ML estimates for real and hypothetical materials:

Task: estimate the ML-r2SCAN result for intermetallic Sc₂Pt₂ZnAl₃ (space group No. 8).
Answer: elastic modulus c12 78 GPa

Task: estimate the ML-r2SCAN result for LaMgAg₂Ge₂ (lanthanum magnesium silver germanide) (space group No. 164).
Answer: elastic modulus c12 63 GPa

Task: estimate the ML-r2SCAN+rVV10 result for Y₅BiTe₄ (yttrium bismuth telluride) (space group No. 139).
Answer: elastic modulus c12 66 GPa

Task: estimate the ML-r2SCAN result for Cl₂GaLa₂ (space group No. 12).
Answer: elastic modulus c12 25 GPa

Task: estimate the ML-r2SCAN result for Pt₅InGe (platinum indium germanide) (space group No. 123).
Answer: elastic modulus c12 192 GPa

Q: What does ML-r2SCAN give for BaMgO₇Si₂Sr (space group No. 4)?
A: The elastic modulus c12 is 55 GPa.

Q: What does ML-r2SCAN+rVV10 and r2SCAN give for Ba₃As₄ (barium arsenide) (space group No. 43)?
A: The elastic modulus c12 is 24 GPa.

Task: estimate the ML-r2SCAN result for Ag₃Co₈Fe₄Ir₁₆Zn₂ (space group No. 195).
Answer: elastic modulus c12 183 GPa

Task: estimate the ML-r2SCAN+U result for ZnAu₂VO₆ (zinc gold vanadium oxide) (space group No. 1).
Answer: elastic modulus c12 87 GPa

Q: What does ML-r2SCAN give for Cu12Si5 (space group P4/n)?
A: The elastic modulus c12 is 121 GPa.

Task: estimate the ML-r2SCAN result for Ba₂Rh₃C (barium rhodium carbide) (space group No. 166).
Answer: elastic modulus c12 71 GPa

Task: estimate the ML-r2SCAN result for In₉Mg₁₄Pd₃Pt₂Zn₇ (space group No. 194).
Answer: elastic modulus c12 48 GPa